# Values estimated by a neural network for materials that may not exist (not calculations)

- Ba1 Li2 Se4 Ti1 [I4̄2m], (001)-oriented surface, from the bulk band edges: ML-r2SCAN+rVV10 ionisation energy 5.6 eV